Q: What does ML-r2SCAN+rVV10 give for a single V ↔ Fe site swap in FeVSb [No. 216] (charge: 0)?
A: The defect formation energy E_form of a closely spaced antisite pair is 0.94 eV.

Q: What does ML-r2SCAN meta-GGA give for Cu and Gd on each other's sites in CeGdCu2O2S2 [P4mm] (charge: 0)?
A: The defect formation energy E_form of a closely spaced antisite pair is 3.66 eV.